Surrogate-model predictions

polar orthorhombic HfO$_{2}$ in Pca2$_{1}$, S–F complex (SO–FO)
functional: ML-DFT-HSE06
remark: shallow levels aren't counted
transition level above valence band (+3/+1): 1.84 eV

4H-SiC, V$_\text{C}$-mediated As$_\text{C}$ diffusion, 2- charge state
functional: surrogate DFT-r2SCAN
migration barrier: 3.71 eV

monoclinic ZrO$_{2}$, Si–Se complex (SiZr–SeO)
functional: ML-estimated DFT-HSE06
remark: shallow levels aren't counted
transition level above valence band (0/-2): 5.05 eV

Al2O3 in C2/m, C migration by the interstitial mechanism, θ-phase, charge 0
functional: ML-estimated DFT-r2SCAN
migration barrier: 1.52 eV

diamond cubic Si, Au–Ag complex (AuSi–AgSi)
functional: surrogate DFT-HSE06
remark: shallow levels aren't counted
transition level above valence band (0/-1): 0.69 eV

hexagonal GaN, K–C complex (K$_\text{i}$–C$_\text{N}$)
functional: ML-DFT-HSE06
binding energy (positive if they attract) (C_N(0) + K_i(+1) → C_N–K_i(+1)): 0.26 eV